# Estimates from a network trained on simulations for materials that may not exist (not simulated directly)

compound & symmetry & case & functional & remark & result \\
\hline
crystalline Ni3Ti on amorphous Al2O3 & - & - & ML-r2SCAN & a learned potential made the glass; this method failed a lab check & effective metal work function 4.25 eV \\
monoclinic Sr$_3$P$_3$Pd$_4$Pt$_4$ (100) & C2/m, No. 12 & - & ML-RPBE & - & E$_{ads}$(O) from RPBE -0.27 eV \\
tetragonal K$_2$TeCl$_4$ & I4/mmm, No. 139 & - & ML-r²SCAN+rVV10, without spin-orbit coupling, averaged at 300 K, over all directions & - & mean hole effective mass m$_h$* 7.8 m₀ \\
monoclinic MgW$_2$O$_7$ & P2$_1$/m, No. 11 & - & ML-r²SCANh & - & ε(0) 14.7 \\
cubic Ag$_2$Co$_2$O$_7$ & Fd$\bar{3}$m, No. 227 & - & ML-r2SCAN & - & estimated bandgap 0.00 eV \\
Cr(110) on GeO2(0001) (quartz structure) & - & - & ML-r²SCAN+rVV10 with HSE06 band edges & - & E$_c$ − E$_F$ at the interface 0.93 eV \\
orthorhombic Y$_2$GaSi$_4$F$_3$ & Cmmm, No. 65 & - & ML-r2SCAN & - & Drude plasma frequency 2.63 eV \\
In$_{0.4375}$Al$_{0.5}$Ga$_{0.0625}$P/Ga$_{0.625}$Al$_{0.375}$As, strained to GaAs (001) & - & - & ML-HSE06+SOC & this method failed a lab check & conduction band offset E$_c$(second layer) − E$_c$(first layer) 0.21 eV \\
SrZrO$_3$/LaSc$_{0.75}$Al$_{0.25}$O$_3$, strained to LaScO$_3$ (001) & - & - & an ML model of a dielectric-dependent hybrid+SOC & this method failed a lab check & valence band offset E$_v$(first layer) − E$_v$(second layer) -0.57 eV \\
monoclinic SrCo$_4$O$_8$ (10$\bar{1}$) & C2/m, No. 12 & - & an ML model of the study of adsorption in HSE06 (starting from r²SCAN's structures) & - & CH$_3$ adsorption energy (HSE06) -0.09 eV \\
monoclinic YScSe$_3$ & C2/m, No. 12 & point defect N$_{\mathrm{Se}}$ & ML-r²SCAN+rVV10 with HSE06 band edges & further charges may be stable & ε(+1/0) − E$_v$ 0.01 eV \\
cubic CuBC$_4$N$_4$ (copper(I) tetracyanoborate) & F$\bar{4}$3m, No. 216 & - & ML-r2SCAN & - & r2SCAN electronic dielectric constant 2.85 \\
film of PtAl$_2$ on ZnTe(001) & - & - & ML-r2SCAN & - & areal energy density of the interface 0.94 J m-2 \\
amorphous B74C26 at 2.223 g/cm³ & - & - & ML-r²SCAN+rVV10 & a learned potential made the glass & modulus of elasticity in tension 296 GPa \\
PtCoO$_2$(01$\bar{1}$2) (R$\bar{3}$m) on top of BP(110) (F$\bar{4}$3m) & - & - & ML-r²SCAN+rVV10 with HSE06 band edges & this method failed a lab check & E$_c$ − E$_F$ at the interface 1.10 eV \\
orthorhombic Ba$_6$CrBi$_9$Pt$_2$I$_5$ & Pmm2, No. 25 & - & ML-r²SCAN+rVV10 & - & formation enthalpy -1.07 eV per atom \\
tetragonal Tl$_4$InBiP$_2$S$_8$ & P$\bar{4}$m2, No. 115 & - & ML-HSE06 & - & estimated bandgap 1.92 eV \\
SrSnO$_3$/LaY$_{0.5}$Al$_{0.5}$O$_3$, strained to SrZr$_{0.75}$Ge$_{0.25}$O$_3$ (001) & - & - & an ML model of a dielectric-dependent hybrid+SOC & this method failed a lab check & valence band offset E$_v$(first layer) − E$_v$(second layer) -0.66 eV \\
Ag2CdGeSeS3 & Cm & - & ML-r2SCAN & - & electron effective mass 0.146 m₀ \\
trigonal SrU$_2$S$_6$ & P$\bar{3}$1m, No. 162 & at 300 kelvin & ML-r2SCAN & - & k$_L$ (no isotope scattering) 2.86 W/m·K \\
amorphous Si69Al31 oxynitride with 35% N & - & - & ML-r2SCAN & a learned potential made the glass & formation energy per atom -2.23 eV per atom \\
monoclinic Y$_2$MoO$_6$ & - & - & ML-r²SCAN+U & - & estimated bandgap 2.42 eV \\
film of ScIr$_2$ on 3C-SiC(110) & - & - & ML-r2SCAN & - & areal energy density of the interface 1.54 J m-2 \\
orthorhombic Ni$_2$CoB & Cmcm, No. 63 & - & ML-r2SCAN & - & Drude plasma frequency 4.05 eV \\
CuC4ONH7Cl & C2/m & - & ML-r2SCAN & - & isotopically pure average lattice thermal conductivity at 300 K (r2SCAN, BTE) 1.43 W/m·K \\
tetragonal AlGa$_3$Cu$_4$Se$_8$ & I$\bar{4}$2d, No. 122 & - & ML-r²SCAN+rVV10, quasi-harmonic to first order & - & average linear CTE at 300 K (r2SCAN) 8.8 ppm/K \\
orthorhombic HfTa$_2$Cr (103) & Immm, No. 71 & - & ML-r2SCAN & - & surface energy γ 2.34 J m-2 \\
RuAl(110) on top of O-terminated PtCoO$_2$(01$\bar{1}$1) (delafossite structure) & - & - & ML-r²SCAN+rVV10 & this method failed a lab check & work of interfacial separation per unit area 2.95 J m-2 \\
ZrO$_2$(111) (P2$_1$/c) on top of SrTiO$_3$(110) (Pm$\bar{3}$m) & - & - & ML-r²SCAN+rVV10 with HSE06 band edges & - & valence band offset E$_v$(film) − E$_v$(substrate) -0.12 eV \\
melt-quenched amorphous In$_{27.7}$Sn$_{9.2}$Zn$_{1.5}$O$_{61.5}$ & - & - & ML-r2SCAN & a learned potential made the glass & total dielectric constant (electronic + ionic) 15.9 \\
monoclinic Zr$_3$Ag$_2$In$_4$ & C2/m, No. 12 & - & ML-r2SCAN & - & estimated bandgap 0.00 eV \\
orthorhombic SeGe$_2$ & Cmce, No. 64 & - & ML-r2SCAN & - & average linear thermal expansivity at T = 300 K 12.6 ppm/K \\